Neural-network predictions for real and hypothetical materials (not calculations)

| Formula | Symmetry | Method | Threshold energy for direct absorption of 10 per micrometer [eV] |
|---|---|---|---|
| orthorhombic Ba2CeMnO5 (barium cerium manganese oxide) | Imma | ML-r2SCAN+U shifted to the HSE06 gap | 3.39 |